Estimates, from a fitted model

Columns: ML-estimated energy gap [electron-volts]; ML-estimated room-temperature thermal conductivity [W/(cm K)]; ML-estimated shear modulus [GPa]; ML-estimated formation energy [eV atom⁻¹]; ML-estimated bulk modulus [GPa]
Cu1.7Ag0.3ZnSnSe4 (I-4) is 0.98 0.0221 23.9 -0.48 58
K4Zr3S16 is 2.37 0.0172 15.2 -1.27 27
Be0.3Co2.7O4 is 1.58 0.099 89 -1.45 230
BaMgSnSe4 (Fdd2) is 2.16 0.0079 15.2 -1.29 29
SbFeTe is 0.17 0.0484 74 -0.17 90
Mg0.1Ni0.9O is 3.86 0.138 93 -1.42 190
CeTl2Cu2S7 is 1.10 0.0100 18.5 -0.72 42
Bi2Se2.94O0.06 is 0.36 0.0095 19.7 -0.30 42